Machine-learning estimates, not calculations

Hf2S(0001)/PdHg(111) by ML-r²SCAN+rVV10 => work of separation W_sep 3.73 J m⁻²
body-centered cubic W(100)/SrGa4(112) by ML-r²SCAN+rVV10 => work of separation W_sep 3.66 J m⁻²
Fm-3m Ca(111) on P42/mnm Ti2N(110) by ML-r²SCAN+rVV10 => work of separation W_sep 1.76 J m⁻²
Yb(111)/Ni3Sn4(001) by ML-r²SCAN+rVV10 => work of separation W_sep 2.18 J m⁻²
HfIr3(100)/LaPt2(100) by ML-r²SCAN+rVV10 => work of separation W_sep 4.16 J m⁻²
MnAl(001)/LaS(100) by ML-r²SCAN+rVV10 => work of separation W_sep 1.76 J m⁻²
Mo2C(010)/Th(110) by ML-r²SCAN+rVV10 => work of separation W_sep 3.79 J m⁻²
MgAu(110)/LiBr(100) by ML-r²SCAN+rVV10 (remark: this method failed a lab check: work of separation) => work of separation W_sep 0.36 J m⁻²
Au(110)/RuAs2(101) by ML-r²SCAN+rVV10 (remark: this method failed a lab check: work of separation) => work of separation W_sep 2 J m⁻²
SiTe2(01-11)/K2UO4(001) by ML-r²SCAN+rVV10 (remark: this method failed a lab check: work of separation) => work of separation W_sep 0.19 J m⁻²
Ta5Si3(101)/K2HgO2(110) by ML-r²SCAN+rVV10 (remark: this method failed a lab check: work of separation) => work of separation W_sep 2.68 J m⁻²
V(110) on Si-ended Mo5Si3(110) (W5Si3 structure) by ML-r²SCAN+rVV10 (remark: this method has passed no lab check, and failed one on pairs that react) => work of separation W_sep 4.87 J m⁻²